Within ML-HSE06, the point defect Li_i in NiSbSc (space group F-43m) (remark: further charges may be stable) is found to have a charge-state transition level (1+/0) referenced to the VBM of 0.3 eV. Within ML-r2SCAN with HSE06 band edges, the point defect Ba_i in Ba2O4Si (space group Pnma) (remark: further charges may be stable) is found to have a charge-state transition level (1+/0) referenced to the VBM of 5.3 eV. Within ML-HSE06, the point defect Nb_Ti in Ca2HfO10Si2Ti (space group P-1) (remark: further charges may be stable) is found to have a charge-state transition level (1+/0) referenced to the VBM of 3.9 eV. Within ML-HSE06, the point defect F_O in Ac2O4 (space group C2/m) (remark: further charges may be stable) is found to have a charge-state transition level (1+/0) referenced to the VBM of 1.6 eV. Within ML-r2SCAN with HSE06 band edges, vanadium substituting for Hf in ordered Hf0.25Zr0.75O2 (space group P1) (remark: further charges may be stable) is found to have a charge-state transition level (1+/0) referenced to the VBM of 2.2 eV. The point defect N_W in N4SiSrW (space group Pca21) was studied in ML-DD-RSH-CAM (remark: further charges may be stable), where its charge-state transition level (1+/0) referenced to the VBM equals 2.0 eV. The point defect N_S in C2MgN2S2 (space group C2/c) was studied in ML-HSE06 (remark: further charges may be stable), where its charge-state transition level (1+/0) referenced to the VBM equals 0.4 eV. Within ML-DD-RSH-CAM, the point defect Nb_As in As9B3FeN4 (space group P3m1) (remark: further charges may be stable) is found to have a charge-state transition level (1+/0) referenced to the VBM of 0.8 eV. Within ML-r2SCAN with HSE06 band edges, interstitial Co in Co3MoN4 (space group Pmn21) (remark: further charges may be stable) is found to have a charge-state transition level (1+/0) referenced to the VBM of 1.6 eV. The point defect Rb_i in ClORb3 (space group Pm-3m) was studied in ML-r2SCAN+rVV10 with HSE06 band edges (remark: further charges may be stable), where its charge-state transition level (1+/0) referenced to the VBM equals 1.9 eV. The point defect Cu_i in F6FrNb (space group P42/mcm) was studied in ML-r2SCAN with HSE06 band edges (remark: further charges may be stable), where its charge-state transition level (1+/0) referenced to the VBM equals 5.8 eV. The point defect Hg_Ag in AgHg2ScTe4 (space group I-42m) was studied in ML-HSE06 (remark: further charges may be stable), where its charge-state transition level (1+/0) referenced to the VBM equals 1.2 eV.